Task: estimate the ML-DFT (r2SCAN) result for a-Ni46Fe43B6C5 (remark: a learned potential made the glass).
Answer: mean coordination number (MCN) 12.1

Task: estimate the ML-r2SCAN+rVV10 result for amorphous P41Si39H20 at 2.550 g/cm³ (remark: a learned potential made the glass; the potential biases the coordination).
Answer: mean coordination number (MCN) 3.8

Task: estimate the ML-r2SCAN+rVV10 result for melt-quenched amorphous Sb40P17Te43 (remark: a learned potential made the glass).
Answer: mean coordination number (MCN) 2.7

Task: estimate the ML-r2SCAN+rVV10 result for melt-quenched amorphous In38Te51Se11 (remark: a learned potential made the glass).
Answer: mean coordination number (MCN) 3.3

Q: What does ML-r2SCAN+rVV10 give for melt-quenched amorphous In9Si18Sb24Te49 (remark: a learned potential made the glass)?
A: The mean coordination number (MCN) is 2.9.

Q: What does ML-DFT (r2SCAN) give for a-Fe82Co15B3 (remark: a learned potential made the glass)?
A: The mean coordination number (MCN) is 12.6.

Task: estimate the ML-r2SCAN+rVV10 result for amorphous Ge6Se47Te47 (remark: a learned potential made the glass).
Answer: mean coordination number (MCN) 2.2

Task: estimate the ML-DFT (r2SCAN) result for amorphous Ni62Zr20Y13Nb5 (remark: a learned potential made the glass).
Answer: mean coordination number (MCN) 11.8

Q: What does ML-r2SCAN+rVV10 give for melt-quenched amorphous Sn58Ge14Te28 (remark: a learned potential made the glass)?
A: The mean coordination number (MCN) is 3.4.

Q: What does ML-r2SCAN+rVV10 give for amorphous Ge44Si15Sn37S4 (remark: a learned potential made the glass)?
A: The mean coordination number (MCN) is 4.4.

Q: What does ML-r2SCAN+rVV10 give for melt-quenched amorphous Zn49As8Se24S19 (remark: a learned potential made the glass)?
A: The mean coordination number (MCN) is 4.1.

Task: estimate the ML-r2SCAN+rVV10 result for amorphous As60Sn17Se23 (remark: a learned potential made the glass).
Answer: mean coordination number (MCN) 3.0